Machine-learning estimates for materials that may not exist:

Calculations on the (100) surface of Y2Zn2O5 in Pca21 with ML-r²SCAN yield an ionization energy of 5.40 eV. With ML-r²SCAN with HSE06's shift, we obtain for melt-quenched amorphous Hf48Se38Al14 (remark: a learned potential made the glass; this method failed a lab check) an estimated optical band gap Eg from the Tauc plot of 2.57 eV. With ML-HSE, we obtain for Sc3InThGe3O14 in R-3m an estimated E_gap of 4.85 eV. With ML-r²SCAN, we obtain for NiPt9Zn2 in P4/mmm an elastic shear modulus of 80 GPa. Calculations on monolayer GaS/TiN(110) with ML-r²SCAN+rVV10 yield an energy per unit area to separate the interface into unrelaxed slabs of 1.87 J/m2. Calculations on H14IBrN7O7 in P21 with ML-HSE yield an estimated E_gap of 3.48 eV. With ML-r²SCAN, we obtain for a (001)-oriented tetragonal LiAlSi surface in P4/nmm, #129 an E_ads(O) from r2SCAN of -0.81 eV. With ML-r²SCAN, we obtain for a-Fe46Co29P25 (remark: a learned potential made the glass) a ΔEf of -0.16 eV/atom. Calculations on SrNiIrGa in P63mc with ML-r²SCAN yield an incompressibility of 84 GPa. Calculations on the (211) surface of PtLi12 in I4/mmm with ML-r²SCAN yield a work function of 2.94 eV. With ML-r²SCAN, we obtain for crystalline PtVN2 on amorphous HfO2 with 4.5 O/nm² between them (remark: a learned potential made the glass; this method failed a lab check) an EWF of 5.33 eV. Calculations on rhombohedral MgAl2N2 in R-3m, #166 with ML-r²SCAN yield a ΔHf of -1.05 eV/atom.